Recall: the ML-estimated hardness of V$_2$Co is 5.4 gigapascals.
CrONiPd — ML-estimated Vickers hardness H_V: 1.43 GPa
ML-estimated hardness H (Ca$_3$F$_2$): 3.8 GPa
Sample: Cs13LaCuSb6O18. Known ML-estimated hardness: 2.68 gigapascals.